Estimated by a model fitted to DFT

| Crystal | Theory | Work of separation [J/m²] |
|---|---|---|
| Pm-3m ThRh3(111) on P6/mmm LaZn5(11-21) | estimated r2SCAN+rVV10 | 3.18 |